Estimates, from a fitted model

For each compound: ML-estimated band gap [eV]; ML-estimated volume per atom [Å³]; ML-estimated Debye θ [kelvin]; ML-estimated heat conductivity [W/(m K)]; ML-estimated bulk modulus [GPa]
Zr0.01C0.99O2: 7.83 14.51 206 6.2 7.4
In1.05Cu0.7Se2.3: 0.95 25.1 201 2.63 40.8
HgLu2Se3.8S0.2: 1.40 26.5 171 1.10 63
hexagonal FeSr3N3 [P6_3/m, hexagonal]: 0.60 19.16 315 2.25 67
SnZnTi2O7: 3.43 11.79 486 2.47 156
Y4ClBr3O4: 5.80 19.49 276 3.29 44.8
NaIn0.25Ga0.75Ge3Se8: 2.30 26.7 190 0.69 26.1
LiK2Sb: 1.28 34.3 204 1.60 16.8
tetragonal Fe0.918Cd0.102S [P4/nmm, tetragonal]: 1.01 17.87 266 3.36 51
NaTe15: 0.43 33.8 147 2.30 23.7
Te4ZnTl2Ge: 0.74 30.2 138 0.53 22.9
Nb0.06Ni0.94O: 3.61 9.37 585 13.3 191
GaN0.95As0.05: 2.78 11.85 610 50 189
In3Cd2Rb3Se8: 2.26 31.5 157 0.85 22.0
TmAg3Te3: 0.56 26.6 156 0.419 44.7
SiI3Br: 3.39 40.8 104 0.63 9.3